# Predictions of a model fitted to DFT for real and hypothetical materials (not first-principles results)

ML-r2SCAN+rVV10 predicts that P-4m2 AlInAs2(100) [zincblende (110)] on C2/m NbAs2(20-1) (remark: this method failed a lab check) has a work of separation of 1.3 J/m². ML-r2SCAN meta-GGA gives Ba dissolved in Pt at 700 K a free energy of segregation to grain boundaries of -1.9 eV.